Estimates for ideal, clean interfaces

Fm-3m MgS(100) on F-43m BeTe(110) | estimated r2SCAN+rVV10 | interface separation energy: 0.2 J m-2
P63/mmc Hf3Al3C5(0001) on Pm-3m ZrRu(100) | estimated r2SCAN+rVV10 | interface separation energy: 4.4 J m-2